Rough figures, taken from calculations and perturbed at random.

Question: For osmium in aluminum at 650 K, what is the segregation free energy at grain boundaries (ΔF_seg) in approximate r2SCAN? Answer: about -0.37 eV.
For a system consisting of zinc in cobalt at 550 K, the approximate r2SCAN segregation free energy at grain boundaries (ΔF_seg) is -0.2 eV.
Applied to chlorine in copper at 650 K, approximate r2SCAN gives the segregation free energy at grain boundaries (ΔF_seg) as -1.12 eV.
Next is phosphorus in tungsten at 900 K, where approximate r2SCAN puts the segregation free energy at grain boundaries (ΔF_seg) at about -2.52 eV.
For potassium in platinum at 800 K, approximate r2SCAN gives the segregation free energy at grain boundaries (ΔF_seg) as -1.10 eV.
Within the approximate r2SCAN approximation, the segregation free energy at grain boundaries (ΔF_seg) for tin in rhodium at 400 K takes the value -0.7 eV.
With the approximate r2SCAN functional, the segregation free energy at grain boundaries (ΔF_seg) for antimony in titanium at 450 K works out to about -0.45 eV.
For lead in cobalt at 500 K, the segregation free energy at grain boundaries (ΔF_seg) at the approximate r2SCAN level of theory is about -1.17 eV.
Approximate r2SCAN segregation free energy at grain boundaries (ΔF_seg) for Sr in Ti at 850 K: about -0.33 eV.
Property: segregation free energy at grain boundaries (ΔF_seg); system: tantalum in tungsten at 650 K; approximate r2SCAN value: about 0.1 eV.
For cadmium in gold at 850 K, approximate r2SCAN gives the segregation free energy at grain boundaries (ΔF_seg) as about -0.21 eV.
Going by approximate r2SCAN, the segregation free energy at grain boundaries (ΔF_seg) for Ir in Ta at 550 K should be -0.3 eV.
For sulfur in silver at 500 K, approximate r2SCAN gives the segregation free energy at grain boundaries (ΔF_seg) as -0.4 eV.
For molybdenum in rhodium at 500 K, the segregation free energy at grain boundaries (ΔF_seg) expected from approximate r2SCAN is about -0.2 eV.
With the approximate r2SCAN functional, the segregation free energy at grain boundaries (ΔF_seg) for Ta in Al at 650 K works out to about -0.41 eV.
As for nitrogen in molybdenum at 750 K, the segregation free energy at grain boundaries (ΔF_seg) with approximate r2SCAN comes out at about -1.88 eV.
At the approximate r2SCAN level, the segregation free energy at grain boundaries (ΔF_seg) for boron in copper at 500 K is about -1.62 eV.
Next is mercury in aluminum at 500 K, where approximate r2SCAN puts the segregation free energy at grain boundaries (ΔF_seg) at -0.24 eV.
